ZrBi6Se8O3 in P-1 by ML-HSE06 -> high-frequency dielectric constant 12.0
Na2Ca4Ti3S11O4 in I4/mmm by ML-HSE06 -> high-frequency dielectric constant 5.17
CaP2O6 in P42/mnm by ML-r²SCANh -> high-frequency dielectric constant 2.89
BiTiRuO6 in P312 by ML-HSE06 -> high-frequency dielectric constant 7.20
RaIn2(P2O7)2 in C2/c by ML-r²SCAN -> high-frequency dielectric constant 2.73
AgBe2InSe4 in Pm by ML-r²SCAN -> high-frequency dielectric constant ε_∞ (r2SCAN) 6.99
Bi4TeSe3S2 in P-1 by ML-r²SCAN -> high-frequency dielectric constant 16.0
Na4WSe4S in Pnma by ML-r²SCAN and r²SCAN+rVV10 -> high-frequency dielectric constant 4.76
Na5TaO5 in C2/c by ML-r²SCAN -> high-frequency dielectric constant 2.77
CsRhF6 in R-3 by ML-HSE06 -> high-frequency dielectric constant 2.47
ordered CdTe0.25Se0.75 in Pmn21 by ML-HSEsol -> high-frequency dielectric constant 6.27
SrZrSe3 in R-3 by ML-r²SCAN -> high-frequency dielectric constant ε_∞ (r2SCAN) 7.03
Mg(OH)F in Pnma by ML-r²SCAN -> high-frequency dielectric constant 2.20
Ca2GaNbO6 in P-6m2 by ML-HSE06 -> high-frequency dielectric constant 4.04
HoMo2SbO9 in C2/c by ML-r²SCAN -> high-frequency dielectric constant ε_∞ (r2SCAN) 3.83
SrSe in Cmcm by ML-r²SCAN and r²SCAN+rVV10 -> high-frequency dielectric constant 4.89